Machine-learning estimates, not calculations

{"formula": "Bi(0001) on WSi2(110) (molybdenum disilicide structure)", "xc": "estimated r2SCAN+rVV10", "remark": "this method has passed no lab check, and failed one on pairs that react", "work of interfacial separation per unit area [J/m2]": 1.2}
{"formula": "Pt2Si3(0001) [P6_3/mmc]/NaErS2(0001) [R-3m] interface", "xc": "estimated r2SCAN+rVV10", "remark": "this method failed a lab check: work of separation", "interface separation energy [J/m2]": 0.98}
{"formula": "Pm-3m YAg(110) on Cmcm CaAg(010)", "xc": "estimated r2SCAN+rVV10", "interface separation energy [J/m2]": 1.41}
{"formula": "Co2AlSi2(01-11) [P-3m1]/SrHfO3(010) [Pnma] interface", "xc": "estimated r2SCAN+rVV10", "remark": "this method failed a lab check: work of separation", "interface separation energy [J/m2]": 1.46}
{"formula": "TaB2(10-12) [P6/mmm]/HoHg(110) [Pm-3m] interface", "xc": "estimated r2SCAN+rVV10", "interface separation energy [J/m2]": 3.16}
{"formula": "Mo5Ge3(100) [I4/mcm]/ErSb(100) [Fm-3m] interface", "xc": "estimated r2SCAN+rVV10", "interface separation energy [J/m2]": 1.75}
{"formula": "Cd(0001)/YB-ended aluminium diboride-type YB2(11−21) stack", "xc": "estimated r2SCAN+rVV10", "remark": "this method has passed no lab check, and failed one on pairs that react", "work of interfacial separation per unit area [J/m2]": 1.48}
{"formula": "Fm-3m Pt(110) on Fm-3m Cu(110)", "xc": "estimated r2SCAN+rVV10", "interface separation energy [J/m2]": 4.03}
{"formula": "ZrSi(010) [Cmcm]/V3Si(100) [Pm-3n] interface", "xc": "estimated r2SCAN+rVV10", "interface separation energy [J/m2]": 3.42}
{"formula": "Fm-3m HfN(100) on P42/m PdS(001)", "xc": "estimated r2SCAN+rVV10", "remark": "this method failed a lab check: work of separation", "interface separation energy [J/m2]": 2.67}
{"formula": "I4/mmm Hf3Te2(001) on F-43m GaSb(110)", "xc": "estimated r2SCAN+rVV10", "remark": "this method failed a lab check: work of separation", "interface separation energy [J/m2]": 0.27}
{"formula": "ScAs(100) [Fm-3m]/CdSe(100) [F-43m] interface", "xc": "estimated r2SCAN+rVV10", "remark": "this method failed a lab check: work of separation", "interface separation energy [J/m2]": 0.51}
{"formula": "Cu(111) [Fm-3m]/Fe2O3(0001) [R-3c] interface", "xc": "estimated r2SCAN+rVV10", "remark": "this method failed a lab check: work of separation", "interface separation energy [J/m2]": 1.7}
{"formula": "Ni3Se2(10-11) [R32]/Si3N4(10-10) [P6_3/m] interface", "xc": "estimated r2SCAN+rVV10", "remark": "this method failed a lab check: work of separation", "interface separation energy [J/m2]": 1.49}
{"formula": "LaZn5(10-10) [P6/mmm]/Ca3WO6(010) [P2_1/c] interface", "xc": "estimated r2SCAN+rVV10", "remark": "this method failed a lab check: work of separation", "interface separation energy [J/m2]": 1.81}
{"formula": "CoSi2(110) [Fm-3m]/Y2O3(110) [Ia-3] interface", "xc": "estimated r2SCAN+rVV10", "remark": "this method failed a lab check: work of separation", "interface separation energy [J/m2]": 1.58}
{"formula": "I4/m Ta4N5(001) on I4/mmm Na4OI2(001)", "xc": "estimated r2SCAN+rVV10", "remark": "this method failed a lab check: work of separation", "interface separation energy [J/m2]": 0.53}
{"formula": "P4/mmm FePt(100) on Pm-3m HfRu(110)", "xc": "estimated r2SCAN+rVV10", "interface separation energy [J/m2]": 4.53}
{"formula": "InP(100) [F-43m]/NiO(100) [Fm-3m] interface", "xc": "estimated r2SCAN+rVV10", "interface separation energy [J/m2]": 1.06}
{"formula": "Ca3SnO(110) [Pm-3m]/GeTe(110) [Fm-3m] interface", "xc": "estimated r2SCAN+rVV10", "interface separation energy [J/m2]": 1.14}
{"formula": "Y3Ge5(001) [Fdd2]/Sn(110) [I4_1/amd] interface", "xc": "estimated r2SCAN+rVV10", "interface separation energy [J/m2]": 1.28}
{"formula": "LaCd(110) [Pm-3m]/SrTl(110) [Pm-3m] interface", "xc": "estimated r2SCAN+rVV10", "interface separation energy [J/m2]": 1.65}
{"formula": "Zr3Te(101) [I-4]/Bi2O2Se(101) [I4/mmm] interface", "xc": "estimated r2SCAN+rVV10", "remark": "this method failed a lab check: work of separation", "interface separation energy [J/m2]": 2.11}
{"formula": "CoSi2(111) [Fm-3m]/Sr2ZnN2(001) [I4/mmm] interface", "xc": "estimated r2SCAN+rVV10", "remark": "this method failed a lab check: work of separation", "interface separation energy [J/m2]": 1.08}